1. BaAgP [P-6m2]: ML-DFT-r2SCAN ion-clamped dielectric constant 11.1
2. Pb(111)/1L MoSSe (Se side down) contact: ML-r2SCAN+rVV10 with HSE06 band edges (remark: this method failed a lab check) Schottky barrier Φn 0.60 eV